We used a machine-learned model to estimate what the named method would give for every value below; these are not calculations or measurements. Some random noise has been added.

For a single Sc interstitial directly beside Nb on the Ge sublattice in SiGe, we find the estimated HSE06 binding energy (energy released when two neutral defects form a neutral pair) to be 1.6 eV.
Estimated r2SCAN best-site segregation energy for the amorphous Ba0.8La0.2O1.1/Si(001) interface with the Mo_i defect (remark: an idealized interface; a learned potential made the glass): -0.6 eV.
The estimated r2SCAN+rVV10 data give the separation energy per unit area (after relaxation, impurity kept on the side that minimizes the energy) for Cr(110)/Si3N4(10-10) (β-silicon nitride structure) with F at a coverage of 0.56 ML between film and substrate (remark: this method failed its lab check) as 0.85 J/m².
For the cluster binding energy (isolated neutral vacancy and dopants minus the neutral cluster) of a complex of one vacancy and two As and one In on adjoining lattice sites in silicon, estimated HSE06 yields 4.97 eV.
The estimated HSE06 prediction for the interstitial detachment energy (cost of moving the added interstitial far from the cluster, all species neutral) of one Ag atom in an interstitial position trapped by a vacancy decorated with three P on adjacent substitutional sites in germanium is about 4.1 eV.
